interface of InGaN (25% In) with In$_{0.1875}$Al$_{0.375}$Ga$_{0.4375}$N, coherently strained to (0001)-oriented GaN by ML-HSE06 with spin–orbit coupling (remark: this method failed a lab check) -> electron barrier from the first layer into the second 0.57 eV